# Surrogate-model predictions for materials that may not exist (not first-principles results)

## ZnS0.3125Se0.6875/In0.4375Al0.5625As0.5P0.5 on GaAs(001)
ML-HSE06 with spin–orbit coupling results
remark: this method failed a lab check
ΔE_c (In0.4375Al0.5625As0.5P0.5 relative to ZnS0.3125Se0.6875): 0.1 eV

## GaAs0.1875P0.75Sb0.0625/In0.75Al0.25As0.0625P0.9375 interface on AlAs0.1875Sb0.8125(001)
ML-HSE06 with spin–orbit coupling results
remark: this method failed a lab check
ΔE_c (In0.75Al0.25As0.0625P0.9375 relative to GaAs0.1875P0.75Sb0.0625): 0.4 eV

## In0.375Ga0.625As0.375Sb0.625/InAlP (In content 75%) interface on GaSb(001)
ML-HSE06 with spin–orbit coupling results
remark: this method failed a lab check
ΔE_c (In0.75Al0.25P relative to In0.375Ga0.625As0.375Sb0.625): 0.3 eV

## InGaAs (In content 87.5%)/GaPSb (Sb content 37.5%) interface on InP(001)
ML-HSE06 with spin–orbit coupling results
remark: this method failed a lab check
ΔE_c (GaP0.625Sb0.375 relative to In0.875Ga0.125As): 0.8 eV